Estimated by a model fitted to DFT

P-3m1 ZrTe2(0001) on Fm-3m Na2O(111) was studied in surrogate r²SCAN+rVV10 (remark: this method failed a lab check: work of separation), where its W_sep equals 0.42 J/m².
the AlB2-type ThNi2 (10-10)/orthorhombic PdSi (111) interface was studied in surrogate r²SCAN+rVV10, where its W_sep equals 4.49 J/m².
the cubic V3Si (100)/L12-ordered CuAu3 (100) interface was studied in surrogate r²SCAN+rVV10, where its W_sep equals 3.72 J/m².
Within surrogate r²SCAN+rVV10, the orthorhombic CoGe2 (110)/tetragonal Sn (100) interface is found to have a W_sep of 2.02 J/m².
Within surrogate r²SCAN+rVV10, the cubic YSe (100)/orthorhombic Y3Ge5 (011) interface is found to have a W_sep of 1.33 J/m².
Within surrogate r²SCAN+rVV10, the cubic ZnS (110)/cubic Ag2MoO4 (110) interface is found to have a W_sep of 0.9 J/m².
Within surrogate r²SCAN+rVV10, the cubic Co2MnSi (110)/hexagonal LiO (11-20) interface (remark: this method failed a lab check: work of separation) is found to have a W_sep of 2.68 J/m².
the tetragonal Th2N2Te (103)/tetragonal FeGa3 (101) interface was studied in surrogate r²SCAN+rVV10, where its W_sep equals 1.44 J/m².
Within surrogate r²SCAN+rVV10, Pm-3m TiRu(111) on P-3m1 TiTe2(0001) is found to have a W_sep of 2 J/m².
CuZn(110) on CeO2(111) (fluorite structure) was studied in surrogate r²SCAN+rVV10 (remark: this method failed a lab check: a work of adhesion's change between two substrates), where its W_sep equals 1.28 J/m².
Within surrogate r²SCAN+rVV10, P63/mcm Hf5Si3(10-10) on C2/m Zn2V2O7(021) (remark: this method failed a lab check: work of separation) is found to have a W_sep of 3.56 J/m².
the tetragonal CoSn2 (101)/hexagonal Ba4Ta2O9 (10-10) interface was studied in surrogate r²SCAN+rVV10 (remark: this method failed a lab check: work of separation), where its W_sep equals 0.38 J/m².
Within surrogate r²SCAN+rVV10, the A15 Nb3Au (110)/tetragonal PbTiO3 (100) interface (remark: this method failed a lab check: work of separation) is found to have a W_sep of 2.72 J/m².
the Cu3Au-type HfIr3 (111)/trigonal HfSe2 (0001) interface was studied in surrogate r²SCAN+rVV10 (remark: this method failed a lab check: work of separation), where its W_sep equals 1.38 J/m².
Cmcm Hf3AlN(001) on P4/mmm TiAl(101) was studied in surrogate r²SCAN+rVV10, where its W_sep equals 3.22 J/m².
Within surrogate r²SCAN+rVV10, La(001) on NbN(110) (rock salt structure) (remark: this method has passed no lab check, and failed one on pairs that react) is found to have a W_sep of 3.08 J/m².
Within surrogate r²SCAN+rVV10, Pm-3m ThRh3(110) on P63/mmc Ta2GaC(0001) is found to have a W_sep of 5.55 J/m².
Within surrogate r²SCAN+rVV10, P6/mmm ThNi2(10-10) on Pm-3m Ti3AlN(110) is found to have a W_sep of 5.27 J/m².
Cd (0001) on top of LiF (110) was studied in surrogate r²SCAN+rVV10 (remark: this method failed a lab check: a work of adhesion's change between two substrates), where its W_sep equals 0.41 J/m².
Within surrogate r²SCAN+rVV10, the cubic Ir (100)/orthorhombic CaH2 (011) interface (remark: this method failed a lab check: work of separation) is found to have a W_sep of 2.94 J/m².
the cubic KCl (100)/tetragonal CsAgO (110) interface was studied in surrogate r²SCAN+rVV10, where its W_sep equals 0.25 J/m².
Within surrogate r²SCAN+rVV10, the cubic TbHg (110)/cubic YIr2 (110) interface is found to have a W_sep of 3.58 J/m².
Within surrogate r²SCAN+rVV10, Sr (001) on top of V-terminated VB2 (0001) (remark: this method has passed no lab check, and failed one on pairs that react) is found to have a W_sep of 1.61 J/m².
Within surrogate r²SCAN+rVV10, the tetragonal TaRu (110)/scheelite-type SrZnF4 (101) interface (remark: this method failed a lab check: work of separation) is found to have a W_sep of 2.18 J/m².